A fitted model's guesses for materials that may not exist (not simulated directly)

When the (100) surface plane of Ca5C3 (C2/m) is calculated with ML-r2SCAN meta-GGA, the adsorption energy of CH3 calculated with the r²SCAN functional is -0.16 eV.

We ran ML-r2SCAN meta-GGA on the crystalline Ir3Ru/Al2O3 interface, interfacial oxygen 4.5 nm⁻² (remark: a learned potential made the glass) and found that its unrelaxed work of separation is 1.45 J/m^2.

We ran ML-r2SCAN meta-GGA on the (110) surface of InMoSbO6 (P42nm) and found that its surface energy γ is 0.90 J/m^2.

We ran ML-r2SCAN+rVV10 with HSE06 band edges on VNi3(001) [I4/mmm]/CdSe(110) [F-43m] (remark: this method failed a lab check) and found that its n-type Schottky barrier height is -0.38 eV.

We ran ML-r2SCAN+rVV10 on amorphous zinc tellurium oxide (Te/(Zn+Te) = 0.29) (remark: a learned potential made the glass) and found that its mass density is 5.60 g/cm³.

We ran ML-r2SCAN meta-GGA on Ti2BeNi5Pt (I-4) and found that its room-temperature resistivity is 32.2 μΩ cm.

When Ti0.8Ta0.2O2.1 on SiGe is calculated with ML-r2SCAN with hybrid band edges (remark: a learned potential made the glass; this method failed a lab check), the conduction band discontinuity (Ti0.8Ta0.2O2.1 relative to SiGe) is 0.55 eV.

We ran ML-r2SCAN meta-GGA on the (100) surface plane of NdAu2Mn4 (P4_2/mnm) and found that its surface energy γ is 1.39 J/m^2.